Machine-learning estimates, not calculations

formula & space group & system & functional & result \\
\hline
4H-SiC & - & nearest-neighbour pair of P substituting for C and Mg on the C sublattice & ML-predicted HSE06 & binding energy of the complex formed via Mg_C(+2) + P_C(+1) → Mg_C–P_C(+3) -0.44 eV \\
beta-Si3N4 & - & Ca on Si's site next to a vacancy of Si & ML-HSE06 & defect-pair binding energy for Ca_Si(-1) + v_Si(-1) → Ca_Si–v_Si(-2) 1.94 eV \\
α-Al2O3 & - & Nb at a site normally held by Al paired with Mn substituting for Al at nearest-neighbour distance & ML-predicted HSE06 & E_B (neutral) 2.59 eV \\
α-quartz SiO2 & - & Al on Si's site next to Ca on Si's site & surrogate HSE06 & pair binding energy (Al_Si(-1) + Ca_Si(-2) → Al_Si–Ca_Si(-3)) -1.99 eV \\
wurtzite GaN & - & complex of Hf replacing a Ga atom and S at a N site & ML-predicted HSE06 & pair binding energy (Hf_Ga(+1) + S_N(+1) → Hf_Ga–S_N(+2)) -0.75 eV \\
InGaZnO4 & P2/m & As_O-Sb_In pair, an ordered alloy & estimated HSE06 & charge-neutral pair binding energy 1.91 eV \\
wurtzite ZnO & P63mc & nearest-neighbour configuration of an interstitial Ni atom and Ga on the O sublattice & ML-HSE06 & fixed-charge binding energy for Ga_O(+1) + Ni_i(+1) → Ga_O–Ni_i(+2) 0.22 eV \\
2H-MoS2 & - & Cu in place of one Mo atom beside a C_S substitution & ML-estimated HSE06 & pair binding energy (C_S(0) + Cu_Mo(0) → C_S–Cu_Mo(0)) 1.11 eV \\
β-Ga2O3 & - & 1NN complex of the Zr_Ga substitutional defect with substitutional As on the Ga site & surrogate HSE06 & binding energy for all-neutral constituents 0.21 eV \\
argutite (GeO2) & - & first-neighbour pair formed by Ga at a site normally held by Ge and Y substituting for Ge & ML-estimated HSE06 & fixed-charge binding energy (q = -2) -0.4 eV \\
bulk hexagonal BN & - & complex of a Ga atom occupying a B site and a S atom occupying a N site & surrogate HSE06 & binding energy of the complex formed via Ga_B(0) + S_N(0) → Ga_B–S_N(0) 1.63 eV \\
monoclinic ZrO2 & - & nearest-neighbour configuration of the Ba-on-Zr substitution and C on the O sublattice & estimated HSE06 & neutral complex dissociation energy 4.71 eV \\